{"compound": "amorphous 50.4P₂O₅-25.6ZnO-24.1SiO₂ (mol%)", "method": "ML-r2SCAN+rVV10", "remark": "a learned potential made the glass", "Young's modulus [GPa]": 52.2}
{"compound": "Cd impurity in Mo at T = 800 K", "method": "ML-DFT-r2SCAN", "free energy of segregation to grain boundaries [eV]": -0.98}
{"compound": "C₈H₄F₃Zr", "space_group": "P2₁/c", "system": "Zr monovacancy (V_Zr)", "method": "ML-r2SCAN+rVV10 with HSE06 band edges", "remark": "further charges may be stable", "transition level above valence band (+1/0) [eV]": 0.76}
{"compound": "CaMg2Sb2", "space_group": "P-3m1", "system": "Sn on Sb's site, in the growth that favours it most", "method": "ML-r2SCAN+rVV10 with HSE06 band edges", "remark": "further charges may be stable", "formation energy with Fermi level in mid gap [eV]": 0.41}
{"compound": "junction between gallium antimonide and In₀.₈₇₅Al₀.₁₂₅As₀.₈₁₂₅Sb₀.₁₈₇₅ grown on InP(110)", "method": "ML-HSE06 + spin-orbit coupling", "remark": "this method failed a lab check", "hole barrier from the first layer into the second [eV]": 0.53}
{"compound": "La₂NiPtSc₂Se₆", "space_group": "C2", "method": "ML-r2SCAN+rVV10", "hole mass [m_e]": 0.79}
{"compound": "junction between sodium antimonate and LaₓBi₁₋ₓScO₃ (x = 0.5) grown on YInO₃(001)", "method": "an ML model of a dielectric-dependent hybrid + spin-orbit coupling", "remark": "this method failed a lab check", "hole barrier from the first layer into the second [eV]": -1.30}
{"compound": "CaGe₃Ru", "space_group": "I4mm", "method": "ML-DFT-r2SCAN", "formation energy [eV per atom]": -0.39}
{"compound": "amorphous 32.5Al₂O₃-47.7SiO₂-19.9SrO (mol%)", "method": "ML-DFT-HSE06", "remark": "a learned potential made the glass", "estimated gap with tail states [eV]": 5.43}
{"compound": "Ir₃O₁₂Sr₄Zn", "space_group": "P1̄", "method": "ML-DFT-r2SCAN", "plasma frequency [eV]": 1.01}
{"compound": "junction between HgₓMg₁₋ₓS (x = 0.25) and ZnₓCd₁₋ₓSe (x = 0.5625) grown on GaAs(110)", "method": "ML-HSE06 + spin-orbit coupling", "remark": "this method failed a lab check", "electron barrier from the first layer into the second [eV]": -0.07}
{"compound": "AlRh₂Sc", "space_group": "P2/m", "method": "ML-DFT-r2SCAN", "estimated band gap [eV]": 0.00}
{"compound": "amorphous Sb₁₈As₁₄Se₆₈", "method": "ML-DFT-r2SCAN", "remark": "a learned potential made the glass", "static dielectric constant": 17.5}
{"compound": "Ga₂NbSc₆", "space_group": "Immm", "method": "ML-DFT-r2SCAN", "plasma frequency [eV]": 1.48}
{"compound": "Pb₃Os deposited on hafnium silicate, interfacial oxygen 7 nm⁻²", "method": "ML-DFT-r2SCAN", "remark": "a learned potential made the glass", "unrelaxed work of separation [J/m²]": 1.37}
{"compound": "Rh on amorphous Al2O3", "method": "ML-DFT-r2SCAN", "remark": "a learned potential made the glass; this method failed a lab check", "effective work function [eV]": 4.85}